Rough figures, taken from calculations and perturbed at random

| Crystal | Space group | Case | Functional | Ε(+4/+2) referenced to the valence band edge [eV] |
|---|---|---|---|---|
| HfO2 | Pca21 | vacancy of O next to a vacancy of O | approximate HSE06 | 3.97 |